Within ML-r2SCAN+rVV10, Ba6PdAg2 (P-31m, trigonal) is found to have an interband ε2 (0.75 eV) of 31. Within ML-r2SCAN, Ga14AlPa (P4/mmm, tetragonal) is found to have a formation energy with spin-orbit coupling of 0.0 eV/atom. Within ML-r2SCAN+U+rVV10, ordered KVBr1.5Cl1.5 (P3m1, trigonal) (300 K) is found to have a heat capacity weighted anharmonic linewidth percent of frequency of 5.8. LaNi3 (P63/mmc) was studied in ML-r2SCAN, where its interband ε2 (0.5 eV) equals 63. Within ML-r2SCAN, Pd3AuN (Pm-3m, cubic) is found to have a vibrational free energy (1000 K) of -424 meV/atom. Within ML-r2SCAN, InNi2S4 (Fddd, orthorhombic) is found to have a resistivity times mean free path along best axis of 41 ×10⁻¹⁶ Ω m². Within ML-r2SCAN, MoGaAl (Cmcm) is found to have a sunlight absorbed by an opaque piece of 55 %. Cu5(SH)2S3Br2 (P21/m) was studied in ML-HSE06+D3, where its predicted least direct gap equals 1.4 eV.